Properties predicted by machine learning (not first-principles results).

crystal & symmetry & theory & magnetic moment per atom [Bohr magnetons per atom] \\
\hline
Mn15Pt6Au4 & P-3 & ML-DFT (r2SCAN) & 0.00 \\
Sc3BiTe6 & P42/n & ML-DFT (r2SCAN) & 0.00 \\